Estimates, from a fitted model

For each compound: ML-estimated melting point T_m [kelvin]; ML-estimated Debye temperature Θ_D [kelvins]; ML-estimated bulk modulus [GPa]
intermetallic Pd$_2$Au | 1595, 232, 184
AsF3 | 299, 186, 9.1
Sr$_4$Mg$_3$H$_{14}$ (strontium magnesium hydride) (space group #189) | 1068, 466, 44.4
OsTe$_4$ (osmium telluride) | 1165, 177, 46.1
I$_4$MoO | 572, 123, 15.6
La$_2$Mg$_3$O$_6$ (lanthanum magnesium oxide) (space group #58) | 2152, 514, 125
AsBr3O | 334, 133, 9.9
FNiMn$_2$ | 1383, 356, 97
intermetallic CaPdIn$_2$ | 1215, 232, 65
VTc$_4$Bi$_5$O$_{24}$ (vanadium technetium bismuth oxide) | 934, 264, 46.7
intermetallic FeHf | 2116, 365, 163
Mg$_2$SiSb$_4$Sn (space group #31) | 838, 231, 48.6
Eu$_3$Ga$_2$Mo$_3$O$_{15}$ (europium gallium molybdenum oxide) | 1562, 367, 99
K$_{24}$Si$_{136}$ (potassium silicide) | 1208, 487, 83
intermetallic GdPb | 1666, 175, 55
Cs$_3$NdGeBr$_4$Cl$_6$ | 830, 140, 14.0